crystal; space group; theory; universal anisotropy
CuMg5O6; C2/m; ML-r²SCAN; 0.261